formula, symmetry, system, method, remark, result
monoclinic K4Ti3, "C2/m, no. 12", -, ML-r2SCAN, -, formation energy with spin-orbit coupling 0.16 eV/atom
orthorhombic InLiSe2, "Pna21, no. 33", "F_Se defect, in the growth that favours it most", ML-r²SCAN+rVV10 with HSE06 band edges, further charges may be stable, formation energy with Fermi level at valence band top (charge +1) 0.20 eV
triclinic Cd7S8Se8SnZn8, "P1, no. 1", -, ML-r²SCAN+rVV10 and r²SCAN, -, electron polaron binding 19 meV
orthorhombic Ge2Mg2NiRh, "Ibam, no. 72", -, ML-r2SCAN, -, interband ε2 (1 eV) 24.8
monoclinic Ga2Mg2P3Sr8, "C2, no. 5", -, ML-r2SCAN, -, interband ε2 (5 eV) 4.84
monoclinic InTe6Y3, "C2/m, no. 12", -, ML-r²SCAN+rVV10 and r²SCAN, -, electron polaron mass 0.54 m_e
tetragonal BeCN2, "I-4m2, no. 119", Mg_i defect, "ML-r²SCAN, against HSE06's band edges", -, "defect's deepest level, from the nearer band edge 2.36 eV"
monoclinic LaO4Ta, "C2/c, no. 15", "Ta_i defect, in the growth that favours it most", ML-r²SCAN with HSE06 band edges, further charges may be stable, formation energy with Fermi level at valence band top (charge +2) -3.63 eV